compound  space group  functional  ΔHf [eV atom⁻¹]
CuAlGeSe4  I-4, No. 82  ML-r2SCAN+D4  -0.6